Rough figures, taken from calculations and perturbed at random

compound	space group	case	theory	remark	result
wurtzite GaN	-	nearest-neighbour pair of the Sc_Ga substitutional defect and an extra H atom between lattice sites	approximate HSE06	-	location of ε(+1/-1) above the valence band edge 2.63 eV
cubic BN	-	C on B's site next to interstitial H	approximate HSE06	-	+2/+1 ionization level above the VBM 1.42 eV
Hf0.5Zr0.5O2 in hafnia's polar orthorhombic form, with Hf and Zr in alternate (001) planes	-	Al substituting for Zr next to a single Mg atom replacing Hf	approximate HSE06	the host may rearrange around Al_Zr–Mg_Hf(-1); Al_Zr–Mg_Hf can rearrange into a lower defect	-1/-3 charge-state transition energy above the VBM 1.52 eV
monoclinic HfO2	-	Lu on Hf's site next to Sc on Hf's site	approximate HSE06	the host may rearrange around Lu_Hf–Sc_Hf(+2); the host may rearrange around Lu_Hf–Sc_Hf(+1)	location of ε(+2/+1) above the valence band edge -0.19 eV
theta-Al2O3	-	Si on Al's site next to a vacancy of O	approximate HSE06	-	E(0/-1) − E_VBM 5.84 eV
monoclinic ZrO2	P21/c	C at an O site next to N in place of one O atom	approximate HSE06	C_O–N_O(+7) may not be converged; a level of C_O–N_O may be missing	E(+7/+5) − E_VBM 0.1 eV
zinc-blende CdTe	-	V_Te defect immediately neighbouring one As atom in place of a host Te atom	approximate HSE06	the host may rearrange around As_Te–v_Te(-1)	energy of the +1/-1 transition above the valence band top 1.43 eV
bulk 2H-WSe2	-	nearest-neighbor pair of a Re atom occupying a W site and substitutional Cl on the Se sublattice	approximate HSE06	at or just beyond a band edge in HSE06	transition level above valence band (0/-1) 1.44 eV
rutile SnO2	-	O vacancy	approximate HSE06	-	transition level above valence band (+2/+1) 2.59 eV
C-type Sc2O3	-	N at a site normally held by O paired with a vacant Sc site at nearest-neighbour distance	approximate HSE06	-	transition level above valence band (0/-3) 3.35 eV